Machine-learning estimates for known or invented materials (not first-principles results):

[ML-RPBE] Co16Fe13 (I-43m), (110) surface: adsorption energy of S by RPBE = -2.02 eV
[ML-r2SCAN, quasi-harmonic to first order] Y4CoNi (Pmc2_1): mean linear thermal expansion at 300 K by r2SCAN = 10.4 10⁻⁶/K
[an ML model of a dielectric-dependent hybrid+SOC] β-Ga2O3/β-Al1.25Ga0.75O3 heterojunction, strained to β-Al0.75Ga1.25O3 (001) (remark: this method failed a lab check): hole barrier from the first layer into the second = 0.20 eV
[ML-DFT (r2SCAN)] Ni5Cu2Al (I4/mmm), neutral vacancy on the Cu sublattice, copper-rich environment: formation energy = 1.48 eV